Neural-network predictions for materials that may not exist (not first-principles results)

formula & space group & case & theory & remark & result \\
\hline
MoSSe monolayer (Se side down) contacted by TaC(100) & - & - & ML-r²SCAN+rVV10 & - & unrelaxed work of separation W_sep 0.64 J/m2 \\
B12Cr2MoPr3 & C2/m & (22-3) face & ML-r²SCAN & - & work function 3.61 eV \\
GaInO & P3m1 & - & ML-r²SCAN & - & bulk modulus K 59 GPa \\
Na3TeCl7 & Cm & - & ML-r²SCAN+rVV10 & - & hole effective mass 4.8 m_e \\
B3BiSe2 & Immm & (123) face & ML-r²SCAN+rVV10 & - & work function 4.55 eV \\
AgCrTeO6 & Cc & at 300 K & ML-r²SCAN & - & isotope-pure lattice thermal conductivity (LTC) 6.0 W m-1 K-1 \\
LaAu2Si2 & I4/mmm & (101) surface & ML-r²SCAN & - & surface formation energy 1.13 J/m2 \\
Li4Ni(C6Zn4O2N)(C6Zn4O3N)3·4H2O & P1 & - & ML-r²SCAN+D4 & - & shear modulus of elasticity 20.4 GPa \\
Br6CuNb & C2/m & - & ML-r²SCAN+rVV10 & - & ΔH_f -0.83 eV/atom \\
In–C–H glass (4 at.% In, 44 at.% C and 52 at.% H, 1.920 g/cm3) & - & - & ML-r²SCAN+rVV10 & a learned potential made the glass & formation energy E_f 0.12 eV/atom \\
Al4O12Si3 & Pca21 & - & ML-r²SCAN & - & hole effective mass 10.5 m_e \\
Mg2O8Ru3 & C2/m & (100) face, from the bulk band edges & ML-HSE & - & E_vac − E_VBM 5.66 eV \\
Ni2Ge contact to Si(110), with S segregated at the interface & - & - & ML-r²SCAN & - & γ_int 0.28 J/m2 \\
Nb5Ga3 & I4/m & (001) surface & ML-r²SCAN & - & work function 4.18 eV \\
Y-Si-Mg-O-N glass (cation ratio Y:Si:Mg = 58:33:9, N/(N+O) = 0.37) & - & - & ML-r²SCAN & a learned potential made the glass & energy of formation -2.68 eV/atom \\
CsLi2SiAt2Pb & R3m & - & ML-r²SCAN+rVV10 & - & hole effective mass 0.63 m_e \\
CrCs3S4 & Cm & - & ML-r²SCAN+rVV10 & - & bulk modulus K 17.6 GPa \\
AsAuS4 & P-1 & (101) face & ML-r²SCAN+rVV10 & - & surface formation energy 0.15 J/m2 \\
RbTlMgI6 & P312 & - & ML-r²SCAN+rVV10 & - & ΔH_f -0.91 eV/atom \\
NiTiNbO6 & P42nm & - & ML-HSE & - & predicted band gap 1.85 eV \\
Sb3ScTe6 & C2/m & - & ML-r²SCAN+rVV10 & - & predicted band gap 0.70 eV \\
Si0.66La0.27Ta0.07Ox glass & - & - & an ML model of a learned potential & - & ρ_mass 3.77 g/cm^3 \\
Ag3Ba3Se9Y & P63 & - & ML-r²SCAN+rVV10 & - & hole effective mass 1.77 m_e \\
edgarbaileyite (Hg6O7Si2) & - & at T = 300 K & ML-r²SCAN & - & isotope-pure lattice thermal conductivity (LTC) 1.43 W m-1 K-1 \\